A fitted model's guesses (not first-principles results):

Calculations on AlHSSe (Cm) with ML-r2SCAN yield a clamped-ion permittivity ε∞ computed with the r2SCAN functional of 4.24.
With ML-r2SCAN, we obtain for NbZr₂(213̄0) surface (P6₃/mmc) a WF of 3.64 eV.
Calculations on antimony substituting for tin in MgNa₂Se₄Sn (I4̄) (at the defect's most favorable μ limit) with ML-r²SCAN with HSE06 band edges (remark: further charges may be stable) yield a defect formation energy with EF halfway between the VBM and CBM of 0.71 eV.
With ML-r2SCAN, we obtain for Nb5Sb4 on H-terminated diamond(001) an interface energy E_int of 1.22 J m⁻².